Surrogate-model predictions

Formula  Space group  Case  Method  Complex binding energy, Ba_Hf(-2) + N_i(-3) → Ba_Hf–N_i(-5) [eV]
monoclinic HfO2  P21/c  Ba_Hf-N_i complex  surrogate HSE06  -0.73